Estimated by a model fitted to DFT

crystal & theory & remark & work of separation [J/m²] \\
\hline
BaTe3 (100) with a CaMg2As2 (10-11) overlayer & surrogate r²SCAN+rVV10 & - & 0.49 \\
c-BN (110) with a LuMg (100) overlayer & surrogate r²SCAN+rVV10 & this method failed a lab check: work of separation & 2.36 \\
OsAl2 (001) with a GaF3 (01-12) overlayer & surrogate r²SCAN+rVV10 & - & 1.52 \\
BaSnO3 (100) with a Pb2OClF (010) overlayer & surrogate r²SCAN+rVV10 & - & 0.56 \\
PdCoO2 (01−11)–Sr (001) interface & surrogate r²SCAN+rVV10 & this method has passed no lab check, and failed one on pairs that react & 2.84 \\
Pt2Te3 (0001) with a ZrSi (001) overlayer & surrogate r²SCAN+rVV10 & - & 1.25 \\
AuBr (001) with an Ir3Ge7 (110) overlayer & surrogate r²SCAN+rVV10 & this method failed a lab check: work of separation & 0.58 \\
Fm-3m Cu(100) on P4/mbm Ta3B2(100) & surrogate r²SCAN+rVV10 & - & 3.84 \\
Al (110) with a MnPd (001) overlayer & surrogate r²SCAN+rVV10 & - & 3.56 \\
SiC (111)A (F-43m) with a PbSb2O6 (11-20) overlayer & surrogate r²SCAN+rVV10 & - & 3.87 \\
CdCl2 (0001) with a CoB (001) overlayer & surrogate r²SCAN+rVV10 & this method failed a lab check: work of separation & 0.39 \\
YN (100) with a Si (100) overlayer & surrogate r²SCAN+rVV10 & - & 1.51 \\